Machine-learning estimates, not calculations

When Ti₃SiC₂(0001) [P6₃/mmc] on top of B₆P(011̄2) [R3̄m] is calculated with estimated r²SCAN+rVV10 (remark: this method failed a lab check: work of separation), the work of separation is 5.37 J/m².

When P-6m2 MoP(10-10) on Pm-3m Ti3AlN(100) is calculated with estimated r²SCAN+rVV10, the work of separation is 3.2 J/m².

We ran estimated r²SCAN+rVV10 on LaGa₂(101̄2) [P6/mmm] on top of Gd₂BiO₂(001) [I4/mmm] and found that its work of separation is 2.18 J/m².

When Nb₅N₆(0001) [P6₃/mcm] on top of ThTe(111) [Pm3̄m] is calculated with estimated r²SCAN+rVV10, the work of separation is 3.65 J/m².

We ran estimated r²SCAN+rVV10 on La₂BiO₂(101) [I4/mmm] on top of SiTe₂(011̄1) [P3̄m1] and found that its work of separation is 1.06 J/m².

When CuPd(110) in contact with molybdite-structured MoO₃(100) is calculated with estimated r²SCAN+rVV10 (remark: this method failed a lab check: a work of adhesion's change between two substrates), the work of separation is 0.9 J/m².

We ran estimated r²SCAN+rVV10 on BeTe(100) [F4̄3m] on top of NaYS₂(101̄4) [R3̄m] and found that its work of separation is 0.94 J/m².

When P4/mcc NbTe4(100) on P-3m1 BaMg2Bi2(10-11) is calculated with estimated r²SCAN+rVV10 (remark: this method failed a lab check: work of separation), the work of separation is 0.48 J/m².

When YB₄(001) [P4/mbm] on top of Sr₄As₂O(001) [I4/mmm] is calculated with estimated r²SCAN+rVV10 (remark: this method failed a lab check: work of separation), the work of separation is 3.02 J/m².

We ran estimated r²SCAN+rVV10 on Au(111) [Fm3̄m] on top of TiTc(100) [Pm3̄m] and found that its work of separation is 3.67 J/m².

We ran estimated r²SCAN+rVV10 on SrZn₂P₂(0001) [P3̄m1] on top of Ge₂Sb₂Te₅(0001) [P3̄m1] and found that its work of separation is 0.5 J/m².

We ran estimated r²SCAN+rVV10 on Fm-3m LaS(100) on Pm-3m KZnF3(100) (remark: this method failed a lab check: work of separation) and found that its work of separation is 1.29 J/m².

When ScB₂(101̄1) [P6/mmm] on top of TaB(001) [Cmcm] is calculated with estimated r²SCAN+rVV10, the work of separation is 6.57 J/m².

We ran estimated r²SCAN+rVV10 on Pm-3n V3Si(100) on I4/mmm MoSi2(001) and found that its work of separation is 4.27 J/m².

We ran estimated r²SCAN+rVV10 on YB₁₂(110) [Fm3̄m] on top of IrF₃(011̄2) [R3̄c] (remark: this method failed a lab check: work of separation) and found that its work of separation is 2.47 J/m².

When In(110) [I4/mmm] on top of NdHg(100) [Pm3̄m] is calculated with estimated r²SCAN+rVV10, the work of separation is 2.2 J/m².

We ran estimated r²SCAN+rVV10 on Re(0001) in contact with Si-ended caesium chloride-structured RuSi(111) (remark: this method has passed no lab check, and failed one on pairs that react) and found that its work of separation is 4.29 J/m².

We ran estimated r²SCAN+rVV10 on Al(110) [Fm3̄m] on top of HfB₂(101̄1) [P6/mmm] and found that its work of separation is 2.6 J/m².

We ran estimated r²SCAN+rVV10 on Dy(101̄1) [P6₃/mmc] on top of PrMg₂(111) [Fd3̄m] and found that its work of separation is 2.09 J/m².

When PrPt₂(100) [Fd3̄m] on top of Bi₂TeO₅(100) [Aem2] is calculated with estimated r²SCAN+rVV10 (remark: this method failed a lab check: work of separation), the work of separation is 2.34 J/m².

When ZrO₂(111) [Fm3̄m] on top of AgScO₂(0001) [R3̄m] is calculated with estimated r²SCAN+rVV10, the work of separation is 0.95 J/m².

When R-3m PdCoO2(01-12) on Immm RbO(011) is calculated with estimated r²SCAN+rVV10 (remark: this method failed a lab check: work of separation), the work of separation is 0.53 J/m².

When YH₂(111) [Fm3̄m] on top of AlN(0001)B [P6₃mc] is calculated with estimated r²SCAN+rVV10 (remark: this method failed a lab check: work of separation), the work of separation is 2.15 J/m².

We ran estimated r²SCAN+rVV10 on Cu(100) [Fm3̄m] on top of Mo₃Al₂C(100) [P4₁32] and found that its work of separation is 3.66 J/m².

When Cr₂AlC(0001) [P6₃/mmc] on top of V₃Ge(100) [Pm3̄n] is calculated with estimated r²SCAN+rVV10, the work of separation is 5.2 J/m².

We ran estimated r²SCAN+rVV10 on Co(100) [Fm3̄m] on top of Bi₂Ir₂O₇(100) [Fd3̄m] and found that its work of separation is 2 J/m².

We ran estimated r²SCAN+rVV10 on Bi₂GeO₅(100) [Cmc2₁] on top of Li₂Te(111) [Fm3̄m] and found that its work of separation is 0.74 J/m².

When P6/mmm ScB2(11-20) on I41/amd TaBO4(110) is calculated with estimated r²SCAN+rVV10 (remark: this method failed a lab check: work of separation), the work of separation is 1.95 J/m².

We ran estimated r²SCAN+rVV10 on I41md TaAs(103) on P63/mmc Ti(10-11) and found that its work of separation is 3.98 J/m².

When Ir(100) [Fm3̄m] on top of YPt₂(111) [Fd3̄m] is calculated with estimated r²SCAN+rVV10, the work of separation is 4.99 J/m².

When K₂PdCl₆(111) [Fm3̄m] on top of Ba₂NF(011̄2) [R3̄m] is calculated with estimated r²SCAN+rVV10, the work of separation is 1.05 J/m².

We ran estimated r²SCAN+rVV10 on Cu(100) [Fm3̄m] on top of Ni₂In₃(011̄1) [P3̄m1] and found that its work of separation is 2.27 J/m².